compound; symmetry; case; theory; result
Ag4 Ge4 Y3 (121); Immm; -; ML-r²SCAN; adsorption energy E_ads of O at the r2SCAN level -1.5 eV
La6 Sb5 Si1 (10-1); C2/m; -; an ML model of the study of adsorption in HSE06 (starting from r2SCAN's structures); adsorption energy E_ads of O at the HSE06 level -1.3 eV
Ga3 O6 Sc1 (21-31); R-3; -; an ML model of the study of adsorption in HSE06+D4 (starting from r2SCAN's structures); F* adsorption energy ΔE_ads (hybrid DFT, HSE06+D4) 0.5 eV
Er1 Rb1 Te2 (10-14); R-3m; -; an ML model of the study of adsorption in HSE06 (starting from r2SCAN+rVV10's structures); adsorption energy E_ads of O at the HSE06 level 1.1 eV
LaTh2Ru3; Pmmn; (010) surface; an ML model of the study of adsorption in HSE06 (starting from r2SCAN's structures); adsorption energy E_ads of O at the HSE06 level -1.6 eV
La1 Ni3 (10-11); P6_3/mmc; -; an ML model of the study of adsorption in HSE06 (starting from r2SCAN's structures); adsorption energy E_ads of H at the HSE06 level -0.8 eV
AgRhSe4; P2/m; (10-1) surface; ML-r²SCAN; adsorption energy E_ads of C at the r2SCAN level 3.9 eV
Pt3SnBi2; Cmcm; (010) surface; ML-RPBE; energy of hydrogen adsorption with the revised Perdew–Burke–Ernzerhof (RPBE) functional -0.2 eV